In2Hg3GeSe9 [I-4] / ML-r2SCAN+rVV10 / effective mass of a hole (m*h): 1.39 m0
Fm-3m TaN(100)/C2/m Zn2V2S7(111) interface / ML-r2SCAN+rVV10 with HSE06 band edges (remark: this method failed a lab check) / Schottky barrier height for electrons: 0.29 eV
ML InSe/Rh(111) / ML-r2SCAN+rVV10 / Wad (unrelaxed): 1.19 J m⁻²
TiRuPtCu [Pmmm] / ML-r2SCAN / predicted energy gap: 0.00 eV
Ge8As7PS8 [Pnna] / ML-r2SCAN+rVV10 / effective mass of a hole (m*h): 1.42 m0
ordered Mg0.5Cd0.5P2 (120) [Ibam] / ML-r2SCAN / ionization potential: 4.76 eV
ordered Ca0.5Sr2.5Bi2 [P-3m1] / ML-r2SCAN / rigidity modulus: 14.9 GPa
Sc2CuSi [Amm2] / ML-r2SCAN+rVV10 / B0: 98 GPa
Pb–Hf–P glass (24 at.% Pb, 3 at.% Hf and 73 at.% P) / ML-r2SCAN+rVV10 (remark: a learned potential made the glass) / Young's modulus: 37.9 GPa
Ba3W2MoO9 [P63/mmc], (11-20) surface, from the bulk band edges / ML-HSE06 / ionization potential: 4.18 eV
Ti4InN [P63/mmc], migration of the N vacancy, path: the easiest / ML-r2SCAN on a learned potential's paths / diffusion energy barrier: 3.09 eV
ordered Sc0.125Al0.875N [Cm], Mg substitutional on Sc, in the growth that favours it most / ML-r2SCAN with HSE06 band edges (remark: further charges may be stable) / midgap formation energy: -0.49 eV
TlHgIBr2 [P21/m] / ML-r2SCAN+rVV10 / effective mass of a hole (m*h): 1.39 m0
Cs3V5O14 [P31m] / ML-r2SCAN+rVV10 / isotopically pure average lattice thermal conductivity at 300 K (r2SCAN, BTE): 1.04 W m-1 K-1
Mn2MgSnTe4 [I-4], Li at an interstitial site / an ML model of the study of a defect (r2SCAN, against HSE06's band edges) (remark: further charges may be stable) / E_f(defect) at EF = (EV + EC)/2 for the most favorable chemical potentials: 0.66 eV
a-Zr0.7Si0.3O2 in contact with AlGaAs2 / ML-r2SCAN with hybrid band edges (remark: a learned potential made the glass; this method failed a lab check) / conduction-edge offset (barrier for electrons): 1.18 eV
Al-Sc-Si-O-N glass (cation ratio Al:Sc:Si = 41:33:26, N/(N+O) = 0.21) / an ML model of a learned potential / mass density (ρ): 3.15 g/cc
Ba2CdTeO6 [Fm-3m] / ML-r2SCAN / r2SCAN high-frequency relative permittivity: 4.10
La8CoGa2 [C2/m] / ML-r2SCAN / Drude plasma energy ħΩ_p: 2.20 eV
I4/mcm Hf2Ge(101)/Immm Na2PtO2(011) interface / ML-r2SCAN+rVV10 with HSE06 band edges (remark: this method failed a lab check) / Schottky barrier height for electrons: 0.88 eV
As–Sb–Se glass (49 at.% As, 9 at.% Sb and 42 at.% Se) / ML-r2SCAN+rVV10 (remark: a learned potential made the glass) / Young's modulus: 18.1 GPa
Th3Sc4Co9Si10C6 [Amm2] / ML-r2SCAN / formation energy per atom: -0.58 eV per atom
Hf–Sn–Sb–Se glass (27 at.% Hf, 6 at.% Sn, 17 at.% Sb and 50 at.% Se) / ML-r2SCAN+rVV10 (remark: a learned potential made the glass) / formation energy: -0.92 eV per atom
Mg2CoNb2O8 [C2/c] / ML-r2SCAN+U / rigidity modulus: 68 GPa